Neural-network predictions for known or invented materials (not calculations)

[ML-r²SCAN] AgZn2InS4 (I-42m), at 300 K: isotopically pure lattice thermal conductivity = 3.9 W/(m K)
[ML-r²SCAN] Ba2RuH6 (Fm-3m), at 300 K: isotopically pure lattice thermal conductivity = 10.4 W/(m K)